Estimates, from a fitted model

Columns: ML-estimated shear wave velocity [km/s]; ML-estimated Young modulus [gigapascals]; ML-estimated average atomic volume [Å³]
magnesium molybdenum phosphide (Mg3MoP4) | 3.2, 82, 20.4
NaF0.99Br0.01 | 3.3, 72, 12.67
DyNiAs | 2.6, 142, 18.03
Na2In2Ir5 intermetallic | 2.1, 141, 17.33
Ca0.95Hg0.05 intermetallic | 2.3, 21.5, 42.8
cubic Fe0.4Mn0.6 intermetallic (Im-3m) | 3.1, 189, 12.18
calcium iron nickel antimonide (CaFeNiSb2) | 2.1, 75, 20.3
La2MnSn12 intermetallic | 1.9, 72, 26.3
rubidium barium iodide (RbBa2I5) | 1.3, 20.8, 44.1
Ti3.768Al0.536Si2.44Nb1.256 | 4.4, 255, 15.64
V3P4Tb2 | 3.5, 187, 16.39
Mn2GeF2O5 | 3.5, 124, 11.05
potassium tin phosphide (K2SnP2) | 2.0, 28.6, 30.8
europium telluride (Eu3Te4) | 1.7, 49.6, 32.6
hexagonal zirconium gold bromide (Zr0.4Au0.6Br3.1) (P63/mcm) | 1.1, 16.0, 31.8
lanthanum niobium antimonide (La3Nb3Sb4) | 2.2, 103, 25.5